The ML-estimated elastic constant C12 of KCaF3 (room temperature) is 21 GPa. The ML-estimated band gap of NaTbSe4 (room temperature) is 1.5 electron volts. The ML-estimated band gap of Sr3Al6Zn4Si2O20 (room temperature) is 5.5 electron volts. The ML-estimated static dielectric constant of ordered Hf0.75Zr0.25O2 (room temperature) is 18.4. The ML-estimated bulk modulus of C5H6N2CoO6 (room temperature) is 11.8 GPa. The ML-estimated bulk modulus of Ir2Ge3 (P63/mmc, hexagonal) (room temperature) is 127 GPa. The ML-estimated Debye temperature of Co2MnSn0.3Sb0.7 (room temperature) is 440 K. The ML-estimated Debye temperature of Ti2Sb2H2O (room temperature) is 260 K.